{"formula": "amorphous As87Al8Ti5 oxynitride with 17% N", "xc": "an ML model of a learned potential", "volumetric mass density [g/cm3]": 3.84}
{"formula": "glassy Al–Si–Sr–O (23.3 at.% Al, 10.9 at.% Si, 4.7 at.% Sr and 61.2 at.% O)", "xc": "an ML model of a learned potential", "volumetric mass density [g/cm3]": 2.90}
{"formula": "glassy Si–La–Mg–Ti–O–N (19.9 at.% Si, 17.1 at.% La, 1.6 at.% Mg, 1.2 at.% Ti, 42.2 at.% O and 18.1 at.% N)", "xc": "an ML model of a learned potential", "volumetric mass density [g/cm3]": 4.62}
{"formula": "glassy Si–Al–Sc–O–N (15.5 at.% Si, 14.3 at.% Al, 8.9 at.% Sc, 52.1 at.% O and 9.2 at.% N)", "xc": "an ML model of a learned potential", "volumetric mass density [g/cm3]": 2.91}